Surrogate-model predictions

Compound, Method, Work of separation per unit area [J/m2]
film of orthorhombic CaAg(001) on TiSi2(001) (Cmcm), surrogate r²SCAN+rVV10, 1.69